# Output of a DFT surrogate for materials that may not exist

[ML-r²SCAN+rVV10] amorphous 88.9HfO₂–11.1Lu₂O₃ (mol%) (remark: a learned potential made the glass): density = 9.5 g/cm³
[ML-r²SCAN+rVV10] non-crystalline Hf₀.₇₉Ca₀.₁₅La₀.₀₆O₁.₈₂ (remark: a learned potential made the glass): density = 8.4 g/cm³
[ML-r²SCAN+rVV10] non-crystalline zirconium barium oxynitride (Ba/(Zr+Ba) = 0.11, N/(N+O) = 0.4) (remark: a learned potential made the glass): density = 5.5 g/cm³
[ML-r²SCAN+rVV10] non-crystalline Nb₀.₆₁S₀.₃₅In₀.₀₄ (remark: a learned potential made the glass): density = 6.9 g/cm³
[ML-r2SCAN] amorphous Fe59Cr29P7La5 (remark: a learned potential made the glass): density = 6.9 g/cm³
[ML-r²SCAN+rVV10] amorphous Al83Zr17 oxide (remark: a learned potential made the glass): density = 3.7 g/cm³
[ML-r²SCAN+rVV10] amorphous Y37Hf33Ta30 oxide (remark: a learned potential made the glass): density = 7.6 g/cm³
[ML-r2SCAN] amorphous Fe74B15Ge8C3 (remark: a learned potential made the glass): density = 7.4 g/cm³
[ML-r²SCAN+rVV10] amorphous Ge24Se49Te27 (remark: a learned potential made the glass): density = 4.6 g/cm³
[ML-r²SCAN+rVV10] non-crystalline S₀.₄₃Te₀.₂₉Sb₀.₂₈ (remark: a learned potential made the glass): density = 4.7 g/cm³
[ML-r²SCAN+rVV10] non-crystalline Se₀.₇₉Te₀.₂₁ (remark: a learned potential made the glass): density = 4.6 g/cm³
[ML-r²SCAN+rVV10] non-crystalline Si₀.₆₂Ca₀.₂₅Zr₀.₀₉Al₀.₀₄O₁.₇₃ (remark: a learned potential made the glass): density = 2.8 g/cm³
[ML-r²SCAN+rVV10] non-crystalline S₀.₈₂Sn₀.₁₈ (remark: a learned potential made the glass): density = 2.9 g/cm³
[ML-r²SCAN+rVV10] non-crystalline Y₀.₅₅Al₀.₂₈Zr₀.₁₇O₁.₅₉ (remark: a learned potential made the glass): density = 4.8 g/cm³
[ML-r2SCAN] a-Ca₀.₇₈Zr₀.₁₅Fe₀.₀₇ (remark: a learned potential made the glass): density = 2.1 g/cm³
[ML-r²SCAN+rVV10] amorphous Si62B31P7 oxide (remark: a learned potential made the glass): density = 2.1 g/cm³